Machine-learning estimates, not calculations

surrogate HSE06 run on hexagonal La2O3, C atom occupying an O site next to a vacant O site (remark: shallow levels aren't counted) finished: transition level above valence band (+1/0) = 3.13 eV
estimated HSE06 run on ZnTe [F-43m], Mn at a site normally held by Zn as a nearest neighbour of the Zn vacancy (remark: shallow levels aren't counted) finished: E(-2/-3) − E_VBM = 2.12 eV
ML-HSE06 run on bulk 2H-MoS2, interstitial Cu immediately neighbouring Ga occupying one Mo site (remark: shallow levels aren't counted) finished: transition level above valence band (0/-1) = 0.12 eV
surrogate HSE06 run on 4H-SiC, nearest-neighbour configuration of Ti at a site normally held by Si and Ba substituting for C (remark: shallow levels aren't counted) finished: +2/+1 level relative to the VBM = 0.89 eV
surrogate HSE06 run on wurtzite ZnO, Sr on the Zn sublattice and a single Li atom replacing Zn on neighbouring sites (remark: shallow levels aren't counted) finished: energy of the 0/-1 transition above the valence band top = 0.36 eV
ML-predicted HSE06 run on low quartz (SiO2), Sc on Si's site next to interstitial O (remark: shallow levels aren't counted) finished: ε(+2/+1) − E_V = 0.44 eV
ML-HSE06 run on rutile (TiO2), complex of a vacancy on the O site and a Cl_i interstitial (remark: shallow levels aren't counted) finished: thermodynamic +2/+1 level above the valence band = 2.47 eV
ML-predicted HSE06 run on bixbyite Y2O3, Ba replacing an Y atom next to Cu substituting for Y (remark: shallow levels aren't counted) finished: -2/-3 charge-state transition energy above the VBM = 3 eV
estimated HSE06 run on InGaZnO4 [P2/m], substitutional Y on the Ga site adjacent to one Y atom in place of a host Ga atom, an ordered alloy (remark: shallow levels aren't counted) finished: +1/0 charge-state transition energy above the VBM = 0.15 eV
estimated HSE06 run on beta-Ga2O3 [C2/m], Sn substituting for Ga paired with the Be interstitial at nearest-neighbour distance (remark: shallow levels aren't counted) finished: transition level above valence band (+3/+1) = 3.55 eV
ML-HSE06 run on wurtzite GaN, arsenic substituting for gallium paired with a manganese interstitial (remark: shallow levels aren't counted) finished: transition level above valence band (+2/+1) = 1.87 eV
ML-predicted HSE06 run on HfZrO4 [Pc], Ta atom occupying a Hf site next to Ti in place of one Zr atom, an ordered alloy (remark: shallow levels aren't counted) finished: 0/-1 level relative to the VBM = 4.78 eV